All values below are estimates from a machine-learned model of what the named method would give, not calculations or measurements. Some random noise has been added.

The interface segregation energy (referenced to the dopant inside the semiconductor, negative if the best interface site attracts it) obtained with ML-predicted r2SCAN for one W atom in an interstitial position at the interface between Os and SiGe(001) (remark: an idealized interface) is -2.8 eV.
The short answer is that the ML-predicted HSE06 binding energy for one O atom in an interstitial position directly beside the Zr-on-Ti substitution in anatase TiO2 (remark: all defects neutral) is 0.33 eV.
Within the ML-predicted r2SCAN approximation, the best-site segregation energy for N at a site normally held by Si at the interface that Si(111) forms with WGe2 (remark: an idealized interface) takes the value about -1.8 eV.
Checked the ML-predicted HSE06 stepwise interstitial binding energy for the complex formed when one C atom in an interstitial position joins a single Be3V defect in Si (remark: all defects neutral) and got 3.8 eV.
ML-predicted HSE06 | the complex formed when an extra Na atom between lattice sites joins a vacancy whose nearest neighbours include three Te in Si | capture energy (drop in energy on adding one neutral interstitial to the neutral cluster) | about 1.3 eV
The ML-predicted HSE06 pairing energy (isolated neutral defects minus neutral pair, positive if bound) for InGaAs2 containing the Sb_As substitutional defect and the F_i defect as nearest neighbours is about 0.5 eV.
Going by ML-predicted HSE06, the defect binding energy (pair and separate parts all uncharged, positive means bound) for the Br-on-N substitution next to Br on the N sublattice in GaN (P63mc) should be about -0.40 eV.
ML-predicted r2SCAN+rVV10 predicts the relaxed work of adhesion for delafossite-type PtCoO2(11-20) covered first with 12.1 B atoms per square nanometre and then with Pd(111) (remark: this method has passed no lab check, and failed one on pairs that react) to be 3.10 J/m².
Our ML-predicted HSE06 estimate of the defect binding energy (pair and separate parts all uncharged, positive means bound) for a defect pair in Ge (Fd-3m) with a single Au atom replacing Ge next to one S atom in place of a host Ge atom is 1.9 eV.
Result for an interstitial Li atom and an extra B atom between lattice sites in adjacent positions in the wurtzite ZnO lattice, ML-predicted HSE06 level, binding energy (energy released when two neutral defects form a neutral pair): about 0.4 eV.
For an interstitial vanadium atom where amorphous Ho0.7Si0.3O1.41N0.16 meets Ge(001) (remark: an idealized interface; a learned potential made the glass), the ML-predicted r2SCAN energy of segregation (dopant at the optimal interface site minus dopant in the semiconductor) is -7.0 eV.
